# Approximate values from a learned model for possibly hypothetical materials (not first-principles results)

crystal & symmetry & case & functional & remark & result \\
\hline
orthorhombic La₄As₃O₄ & Amm2 & - & ML-r2SCAN meta-GGA & - & predicted electronic band gap 0.00 eV \\
a-Tm₀.₉Er₀.₁O₁.₅ on GaN & - & - & ML-r2SCAN with hybrid band edges & a learned potential made the glass; this method failed a lab check; 4f levels left out & electron barrier height 1.34 eV \\
orthorhombic CsZn₂TaSe₄ & Ama2 & temperature: 300 & ML-r2SCAN meta-GGA & - & isotope-pure κ_ph at T = 300 K, averaged over directions (BTE, r2SCAN) 0.64 W/m·K \\
rhombohedral BSe & R3m & - & ML-r2SCAN+rVV10 & - & formation energy per atom -0.21 eV/atom \\
orthorhombic FeSbSe₄ & Pbcn & - & ML-GW (G₀W₀@r2SCAN) & - & predicted electronic band gap 0.67 eV \\
monoclinic Mg₃Si₂O₆(OH)₂·2H₂O & Cc & neutral oxygen monovacancy, O-rich growth conditions & ML-r2SCAN meta-GGA & - & E_form 4.08 eV \\
orthorhombic ZnBeTe₂ & Cmmm & - & ML-r2SCAN and r2SCAN+rVV10 & - & high-frequency dielectric constant ε_∞ 7.25 \\
triclinic Mg₃CdAgF₉ & P1̄ & paired Ag-on-Cd and Cd-on-Ag antisites, charge: 0 & ML-r2SCAN meta-GGA & - & formation energy of a pair of neighbouring anti-site defects 0.44 eV \\